Estimates from a network trained on simulations for possibly hypothetical materials (not simulated directly).

Calculations on Lu5Si3/Si(001), with segregated Ba with ML-r2SCAN meta-GGA yield a specific interface energy γ_i of 0.83 J/m2.
With ML-r2SCAN meta-GGA, we obtain for AuGa/InAlP2(001) a specific interface energy γ_i of 0.59 J/m2.
With ML-r2SCAN meta-GGA, we obtain for TiB on SiGe(001) a specific interface energy γ_i of 1.31 J/m2.
With ML-r2SCAN meta-GGA, we obtain for ZrPt3 on GaAs(110) a specific interface energy γ_i of 0.92 J/m2.
Calculations on Y5Si3/AlGaAs2(001) with ML-r2SCAN meta-GGA yield a specific interface energy γ_i of -0.89 J/m2.
Calculations on Ni3Si/AlSb(110) with ML-r2SCAN meta-GGA yield a specific interface energy γ_i of 0.96 J/m2.
Calculations on ScIr/GaN(10-10) with ML-r2SCAN meta-GGA yield a specific interface energy γ_i of 0.54 J/m2.
Calculations on ScB12 on 3C-SiC(110) with ML-r2SCAN meta-GGA yield a specific interface energy γ_i of 2.26 J/m2.
Calculations on HfNi2Si2/GaAs(001) with ML-r2SCAN meta-GGA yield a specific interface energy γ_i of 1.07 J/m2.
Calculations on PdGa/O-terminated diamond(110) with ML-r2SCAN meta-GGA yield a specific interface energy γ_i of 1.03 J/m2.
With ML-r2SCAN meta-GGA, we obtain for YSn3/CdSe(10-10) a specific interface energy γ_i of -0.58 J/m2.
With ML-r2SCAN meta-GGA, we obtain for Tl/AlSb(110) a specific interface energy γ_i of 0.56 J/m2.
Calculations on RhO2/In2AsP(110) with ML-r2SCAN meta-GGA yield a specific interface energy γ_i of -3.15 J/m2.
Calculations on Nb2AlC/F-terminated diamond(001) with ML-r2SCAN meta-GGA yield a specific interface energy γ_i of -2.26 J/m2.
Calculations on PtPb4/β-Ga2O3(100) with ML-r2SCAN meta-GGA yield a specific interface energy γ_i of 1.01 J/m2.
Calculations on PtSi/ZnO(0001) with ML-r2SCAN meta-GGA yield a specific interface energy γ_i of -0.50 J/m2.
With ML-r2SCAN meta-GGA, we obtain for TiB/AlN(000-1) a specific interface energy γ_i of 2.21 J/m2.
With ML-r2SCAN meta-GGA, we obtain for YB12/AlSb(110) a specific interface energy γ_i of 1.41 J/m2.
With ML-r2SCAN meta-GGA, we obtain for ScIn3 on Si(001) a specific interface energy γ_i of 0.73 J/m2.
With ML-r2SCAN meta-GGA, we obtain for HfAl3/InAs(110) a specific interface energy γ_i of 0.95 J/m2.
Calculations on Ni2Si/GaN(000-1) with ML-r2SCAN meta-GGA yield a specific interface energy γ_i of 2.00 J/m2.
Calculations on Mo3S4/ZnS(110) with ML-r2SCAN meta-GGA yield a specific interface energy γ_i of 0.98 J/m2.
With ML-r2SCAN meta-GGA, we obtain for Mo2C/In2AsP(001) a specific interface energy γ_i of 1.30 J/m2.
With ML-r2SCAN meta-GGA, we obtain for YNi3/BeTe(001) a specific interface energy γ_i of -0.13 J/m2.